Rough figures, taken from calculations and perturbed at random

Crystal, Symmetry, Case, Functional, Remark, Result
beta-Ga2O3, C2/m, calcium substituting for gallium paired with hafnium in place of one gallium atom, approximate HSE06, -, binding energy for Ca_Ga(0) + Hf_Ga(+1) → Ca_Ga–Hf_Ga(+1) 0.45 eV
In2O3, -, "B in interstitial configuration in charge state +3, bixbyite", approximate r2SCAN, -, migration barrier (in all three dimensions) 2.55 eV
wurtzite AlN, -, nearest-neighbor pair of Ga replacing an Al atom and substitutional C on the N sublattice, approximate HSE06, -, reaction energy gain for C_N(0) + Ga_Al(0) → C_N–Ga_Al(0) 0.3 eV
monoclinic ZrO2, -, Al on Zr's site next to interstitial H, approximate HSE06, -, "complex binding energy, Al_Zr(-1) + H_i(+1) → Al_Zr–H_i(0) 0.91 eV"
BN, -, "He atom at an interstitial site in the 0 charge state, zinc-blende", approximate r2SCAN, -, activation energy for migration (in all three dimensions) 2 eV
monoclinic HfO2, -, single O vacancy directly beside N on the O sublattice, approximate HSE06, -, "-1/-2 level, VBM-referenced 5.6 eV"
"Hf0.5Zr0.5O2 in hafnia's polar orthorhombic form, with Hf and Zr in alternate (001) planes", -, complex of lanthanum in place of one hafnium atom and yttrium substituting for zirconium, approximate HSE06, the host may rearrange around La_Hf–Y_Zr(+1), ε(+1/0) referenced to the valence band edge 0.67 eV
Y2O3, Ia-3, "-4 state of Zn on the Y site paired with a Y vacancy, bixbyite", approximate r2SCAN, "The guest and the vacancy have formal charges of one sign, so they may repel, and be kept together only by the definition", migration barrier (in all three dimensions) 2.2 eV
rutile SnO2, P42/mnm, V_O defect in the first coordination shell of the O monovacancy, approximate HSE06, v_O–v_O(+4) may not be converged, +4/+2 thermodynamic level (from VBM) 1.19 eV
bulk 2H-WSe2, -, "P on interstitial sites with charge 0, unpaired electrons: 1", approximate HSE06, -, activation energy for migration (within the (0 0 1) plane) 1.85 eV
rock-salt MgO, -, F_O-Ti_Mg complex, approximate HSE06, -, binding energy (positive if they attract) (Fermi level at the valence band's top) -1.41 eV
β-Si3N4, P63/m, H_i interstitial beside Si on the N site, approximate HSE06, -, binding energy (positive if they attract) (between neutral defects) 3.68 eV
GaAs, -, "Zn interstitial in charge state 0, zinc-blende", approximate HSE06, -, migration enthalpy (in all three dimensions) 1.54 eV
GaN, P63mc, "Al migration by the vacancy mechanism, wurtzite, on Ga's site, paired with a vacancy of Ga, charge -3", approximate r2SCAN, -, kinetic barrier to long-range diffusion (within the (0 0 1) plane) 2.36 eV
silicon, -, nearest-neighbour pair of interstitial Si and substitutional Sb on the Si site, approximate HSE06, Sb_Si–Si_i(+1) is lower with its parts further apart, binding energy (positive if they attract) (Sb_Si(+1) + Si_i(0) → Sb_Si–Si_i(+1)) 0.39 eV
La2O3, P-3m1, "vacancy-assisted S on O sites (with V_O), q = 0, hexagonal", approximate HSE06, "At the highest saddle the closed shell isn't the lowest electronic state; In r2SCAN a state with 2 unpaired electrons is lower at the lowest form or the saddle, and no path was calculated in it", activation energy for migration (within the (0 0 1) plane) 2.83 eV